Estimated by a model fitted to DFT

{"formula": "Fd-3m MgSc2S4(110) on Pnma NdRhO3(100)", "xc": "ML-estimated r2SCAN+rVV10", "work of separation [J m⁻²]": 1.86}
{"formula": "RbLuSe₂(101̄4)/ZrSiO₄(110) interface", "xc": "ML-estimated r2SCAN+rVV10", "work of separation [J m⁻²]": 0.47}
{"formula": "Pb(001)/BaF₂(110) (fluorite type) stack", "xc": "ML-estimated r2SCAN+rVV10", "remark": "this method failed a lab check: a work of adhesion's change between two substrates", "work of separation [J m⁻²]": 0.27}
{"formula": "RuO₂(110)/RbCaF₃(110) interface", "xc": "ML-estimated r2SCAN+rVV10", "remark": "this method failed a lab check: work of separation", "work of separation [J m⁻²]": 1.44}
{"formula": "ZnTe(110)/cubic C(110) interface", "xc": "ML-estimated r2SCAN+rVV10", "work of separation [J m⁻²]": 1.53}
{"formula": "Hf₃Al₃C₅(0001)/Bi₂O₂Te(112) interface", "xc": "ML-estimated r2SCAN+rVV10", "remark": "this method failed a lab check: work of separation", "work of separation [J m⁻²]": 1.94}
{"formula": "Ti(101̄0)/PaAs(100) interface", "xc": "ML-estimated r2SCAN+rVV10", "work of separation [J m⁻²]": 3.1}
{"formula": "P6/mmm CoSn(10-10) on Fddd TiGe2(010)", "xc": "ML-estimated r2SCAN+rVV10", "work of separation [J m⁻²]": 2.51}
{"formula": "Nb₂C(100)/ZrIr₃(100) interface", "xc": "ML-estimated r2SCAN+rVV10", "work of separation [J m⁻²]": 4.64}
{"formula": "Ga(001)/TmAu(111) interface", "xc": "ML-estimated r2SCAN+rVV10", "work of separation [J m⁻²]": 2.38}
{"formula": "Be(0001)/CdF₂(110) (fluorite type) stack", "xc": "ML-estimated r2SCAN+rVV10", "remark": "this method failed a lab check: a work of adhesion's change between two substrates", "work of separation [J m⁻²]": 1.3}
{"formula": "ScPt(111)/Li₂O(111) interface", "xc": "ML-estimated r2SCAN+rVV10", "remark": "this method failed a lab check: work of separation", "work of separation [J m⁻²]": 1.14}